Estimates for ideal, clean interfaces

formula, functional, remark, interfacial work of separation [J/m^2]
TiTe2 (0001) (P-3m1)/Li2Se (111) (Fm-3m) interface, ML-estimated r²SCAN+rVV10, this method failed a lab check: work of separation, 0.28
R-3m RbErS2(0001) on P-3m1 MgBe2N2(0001), ML-estimated r²SCAN+rVV10, -, 0.19
Cu (111) (Fm-3m)/YSi2 (103) (I41/amd) interface, ML-estimated r²SCAN+rVV10, -, 2.39
WB2 (0001) (P63/mmc)/YAg (111) (Pm-3m) interface, ML-estimated r²SCAN+rVV10, -, 3.17
PdCoO2 (0001) (R-3m)/NdHg (111) (Pm-3m) interface, ML-estimated r²SCAN+rVV10, -, 4.2
Ta2Ni (101) (I4/mcm)/Zn (0001) (P63/mmc) interface, ML-estimated r²SCAN+rVV10, -, 3.49
LaNi2 (110) (Fd-3m)/Ti (0001) (P63/mmc) interface, ML-estimated r²SCAN+rVV10, -, 3.73
P42/mnm IrO2(101) on P-3m1 CaMg2Sb2(0001), ML-estimated r²SCAN+rVV10, this method failed a lab check: work of separation, 2.01